Estimates for ideal, clean interfaces

LaSb(100) (Fm-3m) covered by WB(001) (I41/amd)
functional: ML-r²SCAN+rVV10
work of separation per unit area: 1.8 J m⁻²

ZrSi2(001) (Cmcm) covered by As(0001) (R-3m)
functional: ML-r²SCAN+rVV10
work of separation per unit area: 0.8 J m⁻²

Rb2Se(110) (Fm-3m) covered by Pd4S(100) (P-421c)
functional: ML-r²SCAN+rVV10
remark: this method failed a lab check: work of separation
work of separation per unit area: 1.1 J m⁻²

MnPt(110) (P4/mmm) covered by Ir4Si5(100) (P21/m)
functional: ML-r²SCAN+rVV10
work of separation per unit area: 3.3 J m⁻²